formula	space group	case	functional	tunnelling contribution as a percentage of thermal conductivity
monoclinic Ca₄MoNi₄O₆Te₅	No. 12	at 300 K	ML-r2SCAN+U	12.3